Estimates for ideal, clean interfaces

Formula & Theory & Remark & Work of interfacial separation [J m-2] \\
\hline
P21/m HfS3(001) on F-43m TbNiSb(110) & ML-r2SCAN+rVV10 & - & 1.3 \\
orthorhombic Cu$_{3}$Al(001) on a tetragonal NbGa$_{3}$(001) substrate & ML-r2SCAN+rVV10 & - & 2.84 \\
orthorhombic LaRh(010) on a trigonal La$_{2}$O$_{3}$(0001) substrate & ML-r2SCAN+rVV10 & this method failed a lab check: work of separation & 0.81 \\
cubic Ta(110) on a hexagonal ZrTe(11$\bar{2}$0) substrate & ML-r2SCAN+rVV10 & - & 2.63 \\
cubic AlAs(100) on a tetragonal Cu$_{2}$ZnSnS$_{4}$(001) substrate & ML-r2SCAN+rVV10 & - & 1.96 \\
rhombohedral PdCoO$_{2}$(01$\bar{1}$2) on a rhombohedral MoS$_{2}$(0001) substrate & ML-r2SCAN+rVV10 & this method failed a lab check: work of separation & 0.71 \\
cubic GaAs(111)B on an orthorhombic Ag$_{3}$PSe$_{4}$(010) substrate & ML-r2SCAN+rVV10 & - & 0.65 \\
hexagonal NiAs(10$\bar{1}$0) on a cubic CoSi(110) substrate & ML-r2SCAN+rVV10 & - & 2.17 \\
cubic ScSb(100) on a tetragonal CuAl$_{2}$(110) substrate & ML-r2SCAN+rVV10 & - & 1.31 \\
tetragonal BaZrN$_{2}$(001) on a rhombohedral Sr$_{2}$NI(0001) substrate & ML-r2SCAN+rVV10 & - & 0.3 \\
P63/mcm Sc5Ge3(10-10) on I-42m Zr3GeO8(103) & ML-r2SCAN+rVV10 & this method failed a lab check: work of separation & 3.39 \\
rhombohedral Ti$_{5}$Al$_{2}$C$_{3}$(0001) on a rhombohedral Sb$_{2}$TeSe$_{2}$(0001) substrate & ML-r2SCAN+rVV10 & this method failed a lab check: work of separation & 2.78 \\